Estimates, from a fitted model

# ML-estimated band-gap energy [electron-volts]; ML-estimated average atomic volume [Å³ per atom]; ML-estimated elastic modulus [gigapascals]
Ga₀.₉₉Si₀.₀₁Se is 2.13 24.3 47
Mo₂MnN₉ is 2.12 15.45 49
NaBe2GaO4 is 5.66 9.90 170
Nd2GeO5 is 5.08 14.81 130
SrGeSe3 is 2.04 27.6 43
TaSe₄SH₅ is 2.02 19.29 16
As₀.₉P₀.₁H₆C₆BrO₃ is 3.00 12.13 15
FeAg₃Se₃ is 0.66 21.8 36
Ce₂Cl₀.₄₈I₅.₅₂O₁₉ is 3.16 15.53 49
Fe₀.₈Ga₁.₂O₃ is 2.42 10.36 230
Cu₂CdSn₀.₃₃Si₀.₆₇S₄ is 2.12 19.85 73
Pb0.8Sn0.2I2 is 2.24 41.1 19
Bi₁.₅Sb₀.₅Te₃ is 0.15 33.2 49
SnBeLi₂S₄ is 3.14 19.58 56
ZnTiN₂ is 2.49 11.85 170
Sn₂Cu₂Tl₂BaS₇ is 1.59 24.6 48
Si₂SeS₃ is 2.98 25.5 20
Al3Cd3Ga3Fe2S14 is 2.39 21.8 63
BeSiSb2 is 1.17 24.0 100
Cs2Ge0.99Ti0.01Co4O9 is 1.56 14.65 90
FeAg(PS3)2 is 1.65 20.5 39
P21/c Bi2W3O12 is 2.98 13.70 100
In₁.₆₅Cu₀.₁Se₂.₉ is 1.39 27.6 38
GaNaSe₂ is 2.93 24.2 37
RbZrAgS3 is 1.82 24.0 53
Fe₄Ga₃DyO₁₂ is 2.10 10.42 220
SnLi₂SrSe₄ is 2.25 25.1 43
Ca₀.₀₅Ba₀.₉₅S is 3.71 32.1 66
Na₃TeClO₄ is 3.99 16.09 49
TbTlSe₄ is 1.22 26.9 47
Tl₁.₉₂Cu₀.₀₈CdSnTe₄ is 0.64 32.0 29
Ag₀.₀₅Li₀.₉₅PdAlF₆ is 3.63 11.21 100